Machine-learning estimates, not calculations

At the surrogate r2SCAN+rVV10 level, a MgCu$_{2}$ (110) (Fd-3m)/PdSi (111) (Pnma) junction shows an interfacial work of separation of 2.77 J m⁻².

According to surrogate r2SCAN+rVV10, V (110)/RuO$_{2}$ (110) (remark: this method has passed no lab check, and failed one on pairs that react) has an interfacial work of separation of 5.86 J m⁻².

According to surrogate r2SCAN+rVV10, a NiSi (111) (Pnma)/CuSe$_{2}$ (010) (Pnnm) junction has an interfacial work of separation of 1.86 J m⁻².

According to surrogate r2SCAN+rVV10, a RbCaF$_{3}$ (110) (Pm-3m)/BaBiO$_{3}$ (10-1) (C2/m) junction has an interfacial work of separation of 1.28 J m⁻².